# Learned estimates of DFT results for real and hypothetical materials (not calculations)

According to ML-DFT (r2SCAN), SiO2/HfO2 (amorphous, oxide dipole layer with V/Mg = 75/25) (remark: a learned potential made the glass; this method failed a lab check; the HfO2 is largely crystalline) has a Vth shift of -0.198 V.

At the ML-DFT (r2SCAN) level, SiO2/HfO2 (amorphous, oxide dipole layer with Lu/P = 50/50) (remark: a learned potential made the glass; this method failed a lab check; the HfO2 is largely crystalline) shows a Vth shift of -0.267 V.

At the ML-DFT (r2SCAN) level, SiO2/HfO2 (amorphous, oxide dipole layer with Sc/Nd = 75/25) (remark: a learned potential made the glass; this method failed a lab check; the HfO2 is largely crystalline) shows a Vth shift of -0.256 V.

According to ML-DFT (r2SCAN), SiO2/HfO2 (amorphous, oxide dipole layer with Dy/Lu = 50/50) (remark: a learned potential made the glass; this method failed a lab check; the HfO2 is largely crystalline) has a Vth shift of -0.309 V.

According to ML-DFT (r2SCAN), amorphous SiO2/HfO2 with an oxide layer of 75% Lu and 25% Cs (remark: a learned potential made the glass; this method failed a lab check; the HfO2 is largely crystalline) has a Vth shift of -0.626 V.

According to ML-DFT (r2SCAN), SiO2/HfO2 (amorphous, oxide dipole layer with Mg/Yb = 50/50) (remark: a learned potential made the glass; this method failed a lab check; the HfO2 is largely crystalline) has a Vth shift of -0.306 V.

According to ML-DFT (r2SCAN), SiO2/HfO2 (amorphous, oxide dipole layer with Sc/P = 75/25) (remark: a learned potential made the glass; this method failed a lab check; the HfO2 is largely crystalline) has a Vth shift of -0.200 V.

According to ML-DFT (r2SCAN), SiO2/HfO2 (amorphous, oxide dipole layer with La/Mo = 75/25) (remark: a learned potential made the glass; this method failed a lab check; the HfO2 is largely crystalline) has a Vth shift of -0.517 V.

At the ML-DFT (r2SCAN) level, SiO2/HfO2 (amorphous, oxide dipole layer with Ti/Gd = 75/25) (remark: a learned potential made the glass; this method failed a lab check; the HfO2 is largely crystalline) shows a Vth shift of -0.142 V.

According to ML-DFT (r2SCAN), SiO2/HfO2 (amorphous, oxide dipole layer with Ca/Ag = 75/25) (remark: a learned potential made the glass; this method failed a lab check; the HfO2 is largely crystalline) has a Vth shift of -1.034 V.

At the ML-DFT (r2SCAN) level, SiO2/HfO2 (amorphous, oxide dipole layer with Eu/La = 50/50) (remark: a learned potential made the glass; this method failed a lab check; the HfO2 is largely crystalline) shows a Vth shift of -0.547 V.

At the ML-DFT (r2SCAN) level, amorphous SiO2/HfO2 with an oxide layer of 75% Be and 25% Ga (remark: a learned potential made the glass; this method failed a lab check; the HfO2 is largely crystalline) shows a Vth shift of 0.136 V.

At the ML-DFT (r2SCAN) level, amorphous SiO2/HfO2 with an oxide layer of 50% Ca and 50% Sc, at 3.6×10¹⁴ cations/cm² (remark: a learned potential made the glass; this method failed a lab check; the HfO2 is largely crystalline) shows a Vth shift of -0.524 V.

At the ML-DFT (r2SCAN) level, SiO2/HfO2 (amorphous, oxide dipole layer with Ce/Ta = 75/25) (remark: a learned potential made the glass; this method failed a lab check; the HfO2 is largely crystalline) shows a Vth shift of -0.473 V.

At the ML-DFT (r2SCAN) level, SiO2/HfO2 (amorphous, oxide dipole layer with Ag/Li = 50/50) (remark: a learned potential made the glass; this method failed a lab check; the HfO2 is largely crystalline) shows a Vth shift of -1.018 V.

According to ML-DFT (r2SCAN), an amorphous SiO2/HfO2 gate stack with 10.9×10¹⁴ cations/cm² in its HoO_x dipole layer (remark: a learned potential made the glass; this method failed a lab check; the HfO2 is largely crystalline) has a Vth shift of -0.340 V.

According to ML-DFT (r2SCAN), SiO2/HfO2 (amorphous, oxide dipole layer with In/Ta = 50/50) (remark: a learned potential made the glass; this method failed a lab check; the HfO2 is largely crystalline) has a Vth shift of -0.124 V.

According to ML-DFT (r2SCAN), SiO2/HfO2 (amorphous, oxide dipole layer with Pr/Zr = 75/25) (remark: a learned potential made the glass; this method failed a lab check; the HfO2 is largely crystalline) has a Vth shift of -0.493 V.

At the ML-DFT (r2SCAN) level, SiO2/HfO2 (amorphous, oxide dipole layer with Dy/Nd = 75/25) (remark: a learned potential made the glass; this method failed a lab check; the HfO2 is largely crystalline) shows a Vth shift of -0.440 V.

According to ML-DFT (r2SCAN), SiO2/HfO2 (amorphous, oxide dipole layer with Ho/W = 50/50) (remark: a learned potential made the glass; this method failed a lab check; the HfO2 is largely crystalline) has a Vth shift of -0.187 V.

According to ML-DFT (r2SCAN), SiO2/HfO2 (amorphous, oxide dipole layer with B/Sr = 50/50) (remark: a learned potential made the glass; this method failed a lab check; the HfO2 is largely crystalline) has a Vth shift of -0.783 V.

At the ML-DFT (r2SCAN) level, SiO2/HfO2 (amorphous, oxide dipole layer with Ga/Ti = 50/50) (remark: a learned potential made the glass; this method failed a lab check; the HfO2 is largely crystalline) shows a Vth shift of 0.046 V.

At the ML-DFT (r2SCAN) level, SiO2/HfO2 (amorphous, oxide dipole layer with Cs/Nb = 50/50) (remark: a learned potential made the glass; this method failed a lab check; the HfO2 is largely crystalline) shows a Vth shift of -1.214 V.